| crystal | symmetry | functional | K0 [GPa] |
|---|---|---|---|
| rhombohedral Cr₆CN₃ | R3 | ML-r2SCAN | 172 |
| monoclinic Zr₂NiGe₄SbS | Pm | ML-r2SCAN | 111 |
| cubic Sc₆SiAs₂ | P4̄3m | ML-r2SCAN | 82 |
| ScGe6Sn5 | Immm | ML-r2SCAN | 61 |